Machine-learning estimates, not calculations

Formula, Symmetry, Case, Theory, Migration barrier [eV]
4H-SiC, "P6_3mc, No. 186", "V_C-mediated Zr_C diffusion, net charge +4", estimated DFT-r2SCAN, 4.79
zincblende InP, "F-43m, No. 216", "N diffusing interstitially, triply negative", estimated DFT-HSE06, 1.73